Machine-learning estimates, not calculations

anatase (TiO2), nearest-neighbour configuration of Sc at a site normally held by Ti and interstitial H by estimated HSE06 -> binding energy for all-neutral constituents 2.94 eV
bulk 2H-WSe2, complex of Zn on the W site and an extra, interstitial H atom by estimated HSE06 -> complex binding energy with E_F at mid-gap 1.24 eV
wurtzite GaN (space group P63mc), complex of Ge at a Ga site and substitutional Mn on the Ga sublattice by ML-predicted HSE06 -> pair binding energy for a Fermi level at the conduction band's bottom 0.52 eV
monoclinic HfO2 (space group P21/c), C at an O site next to substitutional Ni on the Hf sublattice by ML-estimated HSE06 -> binding energy (positive if they attract) (Fermi level at the conduction band's bottom) -1.11 eV
germanium, S on Ge's site next to interstitial Co by ML-estimated HSE06 -> binding energy for S_Ge(0) + Co_i(+1) → S_Ge–Co_i(+1) 0.74 eV
ceria (CeO2) (space group Fm-3m), C on Ce's site next to a vacancy of O by ML-predicted HSE06 -> energy lowering upon pairing, C_Ce(+3) + v_O(+2) → C_Ce–v_O(+5) 0.3 eV
theta-Al2O3 (space group C2/m), Si on Al's site next to Y on Al's site by estimated HSE06 -> defect-pair binding energy for Si_Al(+1) + Y_Al(0) → Si_Al–Y_Al(+1) 0.14 eV
sinoite (Si2N2O), B on Si's site next to Se on N's site by surrogate HSE06 -> equilibrium binding energy at mid-gap 1.84 eV
4H-SiC, P-on-Si substitution paired with interstitial Na at nearest-neighbour distance by surrogate HSE06 -> binding energy (positive if they attract) (Fermi level at the valence band's top) -0.51 eV
cubic BAs, Al_B-O_i complex by surrogate HSE06 -> binding energy (attraction positive) for Al_B(0) + O_i(0) → Al_B–O_i(0) 0.18 eV
rutile SnO2, Nb_Sn substitutional defect next to Zr occupying one Sn site by ML-estimated HSE06 -> binding energy, neutral complex from neutral partners 0.17 eV
HfZrO4 (space group Pc), Ag on the Zr site next to Al at a Hf site, an ordered alloy by ML-HSE06 -> E_B (neutral) 1.27 eV